Estimates, from a fitted model

For each compound: ML-estimated direct band-gap energy [eV]; ML-estimated mean atomic volume [Å³]; ML-estimated static dielectric constant
K2RuI6: 0.72 38 8.0
Ga1.8Al0.2Se3: 2.4 25 10.3
Li5BiS3Br2: 2.9 21 18.2
Al0.9Ga0.1N: 5.8 10.6 9.3
Ga2PtS4: 2.2 21 9.8
Sc3CuGeS7: 2.3 19.3 14.4
Ba3Li2S4: 3.5 26 12.4
Mg3Se2Cl2 (space group No. 199): 4.5 22 9.4
LiCrIn4Se8: 1.5 25 13.8
SnPb2S4: 1.6 25 57
Na3EuBr6: 2.5 31 6.6
(GeO3NO3)3Bi2I9: 2.8 22 9.5
Ba3Ag2Ti2Se8: 1.0 26 25.8
NbCs3Te4 (space group No. 215): 1.9 47 7.4
ordered Mg0.8Zn0.2Se: 3.5 25 7.3
CuCd2ScS4: 2.4 22 11.5
ErB2N3: 3.8 10.0 12.6
Cu2SrSnSe4: 1.6 25 12.9
La0.53Bi1.47S3: 1.4 25 57
Eu3Si2Cs2S8: 2.1 28 9.1
TlPO2: 3.5 17.8 13.2
Cd4SiAs2P2: 1.3 23 16.8
CsCrSe2: 1.7 26 10.7
Li2IrBr6: 0.9 25 7.5
(LiH3NH3)3Bi2I9: 2.5 19.9 8.3
Ge0.1Sn0.9Se: 0.9 27 40.2
Nb3N5: 1.6 10.7 42.1
Na6ZnBr2N2 (space group No. 128): 2.3 21 8.7
ZnBiMo2O8: 3.4 13.5 23.0
Y2As6Se7: 1.4 25 16.1
Ni0.47Mg0.53O: 4.4 9.2 9.9
Ga2Si5Ag2Se13S: 2.7 25 9.3